## LaMg₃ (100) (Fm3̄m)/Cs₂ZrCl₆ (110) (Fm3̄m)
ML-r2SCAN+rVV10 with HSE06 band edges results
remark: this method failed a lab check
electron barrier height: 0.3 eV

## Co₂Si (100) (Pnma)/CuInS₂ (110) (I4̄2d)
ML-r2SCAN+rVV10 with HSE06 band edges results
remark: this method failed a lab check
electron barrier height: 0.2 eV

## Au (110) (Fm3̄m)/Mg₂PN₃ (100) (Cmc2₁)
ML-r2SCAN+rVV10 with HSE06 band edges results
remark: this method failed a lab check
electron barrier height: 3.8 eV

## Pt₃Si (110) (C2/m)/AgTaF₆ (001) (P4₂/mcm)
ML-r2SCAN+rVV10 with HSE06 band edges results
remark: this method failed a lab check
electron barrier height: 2.7 eV

## Al (100) (Fm3̄m)/FeAs₂ (101) (Pnnm)
ML-r2SCAN+rVV10 with HSE06 band edges results
remark: this method failed a lab check
electron barrier height: 0.7 eV

## Pt (111) (Fm3̄m)/LaInO₃ (001) (Pnma)
ML-r2SCAN+rVV10 with HSE06 band edges results
remark: this method failed a lab check
electron barrier height: 2.2 eV

## BaAg₅ (112̄1) (P6/mmm)/BaSnO₃ (100) (Pm3̄m)
ML-r2SCAN+rVV10 with HSE06 band edges results
remark: this method failed a lab check
electron barrier height: -0.5 eV

## CuAl₂ (110) (I4/mcm)/As₂S₃ (010) (P2₁/c)
ML-r2SCAN+rVV10 with HSE06 band edges results
remark: this method failed a lab check
electron barrier height: 1.2 eV

## YSi₂ (001) (I4₁/amd)/BiOCl (001) (P4/nmm)
ML-r2SCAN+rVV10 with HSE06 band edges results
remark: this method failed a lab check
electron barrier height: -0.2 eV

## Hf (101̄0) (P6₃/mmc)/InGaSb₂ (001) (P4̄m2) [zincblende (100)]
ML-r2SCAN+rVV10 with HSE06 band edges results
remark: this method failed a lab check
electron barrier height: 0.1 eV

## NiSb (101̄0) (P6₃/mmc)/ScVO₄ (101) (I4₁/amd)
ML-r2SCAN+rVV10 with HSE06 band edges results
remark: this method failed a lab check
electron barrier height: 1.1 eV

## Ni₂Ge (001) (Pnma)/AlN (101̄0) (P6₃mc)
ML-r2SCAN+rVV10 with HSE06 band edges results
remark: this method failed a lab check
electron barrier height: 3.0 eV

## LaRh₂ (110) (Fd3̄m)/SrMg₂Bi₂ (0001) (P3̄m1)
ML-r2SCAN+rVV10 with HSE06 band edges results
remark: this method failed a lab check
electron barrier height: 0.6 eV

## WN (101̄0) (P6̄m2)/Ba₃P₄ (110) (Fdd2)
ML-r2SCAN+rVV10 with HSE06 band edges results
remark: this method failed a lab check
electron barrier height: 0.6 eV

## CoSi (110) (P2₁3)/La₄Ti₃O₁₂ (0001) (R3̄)
ML-r2SCAN+rVV10 with HSE06 band edges results
remark: this method failed a lab check
electron barrier height: 0.6 eV

## YCu₅ (0001) (P6/mmm)/MnTiO₃ (011̄2) (R3̄)
ML-r2SCAN+rVV10 with HSE06 band edges results
remark: this method failed a lab check
electron barrier height: 0.9 eV

## Ru (101̄0) (P6₃/mmc)/LaAlO₃ (101̄1) (R3̄c), fit 4
ML-r2SCAN+rVV10 with HSE06 band edges results
remark: this method failed a lab check
electron barrier height: 1.7 eV

## Ni₃Si (111) (Pm3̄m)/In₆S₇ (001) (P2₁/m)
ML-r2SCAN+rVV10 with HSE06 band edges results
remark: this method failed a lab check
electron barrier height: 0.1 eV

## CoGe (110) (C2/m)/CaZrO₃ (100) (Pnma)
ML-r2SCAN+rVV10 with HSE06 band edges results
remark: this method failed a lab check
electron barrier height: 1.8 eV

## I4/m Nb4N5(100) on C2/c PrNbO4(010)
ML-r2SCAN+rVV10 with HSE06 band edges results
remark: this method failed a lab check; 4f levels left out
electron barrier height: 0.6 eV

## Nb₃B₄ (001) (Immm)/Nd₂O₃ (0001) (P3̄m1)
ML-r2SCAN+rVV10 with HSE06 band edges results
remark: this method failed a lab check; 4f levels left out
electron barrier height: 1.4 eV

## ErAs (100) (Fm3̄m)/Cs₂S₃ (010) (Cmc2₁)
ML-r2SCAN+rVV10 with HSE06 band edges results
remark: this method failed a lab check; 4f levels left out
electron barrier height: 0.9 eV

## Zr₃AlN (010) (Cmcm)/BaMg₂As₂ (0001) (P3̄m1)
ML-r2SCAN+rVV10 with HSE06 band edges results
remark: this method failed a lab check
electron barrier height: 0.2 eV

## Fm-3m Au(111) on I4/mmm Bi2O2Se(112)
ML-r2SCAN+rVV10 with HSE06 band edges results
remark: this method failed a lab check
electron barrier height: -0.1 eV

## Fm-3m Fe3Al(100) on Pnnm FeP2(101)
ML-r2SCAN+rVV10 with HSE06 band edges results
remark: this method failed a lab check
electron barrier height: 0.7 eV

## Ti₆O (101̄0) (P3̄1c)/AgCu₂PS₄ (010) (Pmn2₁)
ML-r2SCAN+rVV10 with HSE06 band edges results
remark: this method failed a lab check
electron barrier height: 1.7 eV

## BaAg₅ (112̄1) (P6/mmm)/Nd₂O₃ (0001) (P3̄m1), fit 2
ML-r2SCAN+rVV10 with HSE06 band edges results
remark: this method failed a lab check; 4f levels left out
electron barrier height: 1.8 eV

## P63/mmc AuSn(10-10) on I4/mcm SrS2(112)
ML-r2SCAN+rVV10 with HSE06 band edges results
remark: this method failed a lab check
electron barrier height: 1.4 eV

## Ru₇B₃ (112̄0) (P6₃mc)/GdGaO₃ (001) (Pnma)
ML-r2SCAN+rVV10 with HSE06 band edges results
remark: this method failed a lab check; 4f levels left out
electron barrier height: 2.6 eV

## YGe (010) (Cmcm)/6H SiC (101̄0)
ML-r2SCAN+rVV10 with HSE06 band edges results
remark: this method failed a lab check
electron barrier height: 1.6 eV

## MoP (0001) (P6̄m2)/TmN (100) (Fm3̄m)
ML-r2SCAN+rVV10 with HSE06 band edges results
remark: this method failed a lab check; 4f levels left out
electron barrier height: -0.1 eV

## Pd₃Te₂ (110) (Cmcm)/K₂Te (111) (Fm3̄m)
ML-r2SCAN+rVV10 with HSE06 band edges results
remark: this method failed a lab check
electron barrier height: 1.2 eV